Properties predicted by machine learning for known or invented materials (not calculations)

non-crystalline W-Al-Fe-Cu (25 at.% Al, 14 at.% Fe and 10 at.% Cu, balance W) was studied in ML-r2SCAN (remark: a learned potential made the glass), where its mass density ρm equals 12.93 g/cm³.

Co-Si-B-Zr glass (34 at.% Si, 15 at.% B and 5 at.% Zr, balance Co) was studied in ML-r2SCAN (remark: a learned potential made the glass), where its mass density ρm equals 6.58 g/cm³.

Within ML-r2SCAN+rVV10, Sc-P-O glass (cation ratio Sc:P = 58:42) (remark: a learned potential made the glass) is found to have a mass density ρm of 3.24 g/cm³.

Within ML-r2SCAN+rVV10, Te-S-Ag glass (35 at.% S and 8 at.% Ag, balance Te) (remark: a learned potential made the glass) is found to have a mass density ρm of 5.13 g/cm³.

Se-Ga-S-Ge glass (31 at.% Ga, 10 at.% S and 8 at.% Ge, balance Se) was studied in ML-r2SCAN+rVV10 (remark: a learned potential made the glass), where its mass density ρm equals 4.52 g/cm³.

S-As glass (23 at.% As, balance S) was studied in ML-r2SCAN+rVV10 (remark: a learned potential made the glass), where its mass density ρm equals 2.59 g/cm³.

Within ML-r2SCAN+rVV10, Ba-Se-Sb-Te glass (16 at.% Se, 13 at.% Sb and 12 at.% Te, balance Ba) (remark: a learned potential made the glass) is found to have a mass density ρm of 5.12 g/cm³.

(Nb0.51P0.49)2O5 glass was studied in ML-r2SCAN+rVV10 (remark: a learned potential made the glass), where its mass density ρm equals 3.45 g/cm³.